Calculated results with some random noise added

## MgO (Fm-3m), Ag migration by the interstitial mechanism, rock-salt, charge +1
approximate hybrid DFT (HSE06) results
migration energy (E_m) for three-dimensional transport: 0.69 eV